Machine-learning estimates for materials that may not exist:

[ML-r2SCAN] K2RaNb2O7 [I4/mmm]: shear modulus = 51 GPa
[ML-r2SCAN+U] Ca4Ni3Te(P2O7)4 [No. 1]: shear modulus = 38 GPa
[ML-r2SCAN+rVV10] Ra6Nb5SbP3 [Cmmm]: shear modulus = 17 GPa
[ML-r2SCAN] Sr6AgZn2 [No. 12]: shear modulus = 9 GPa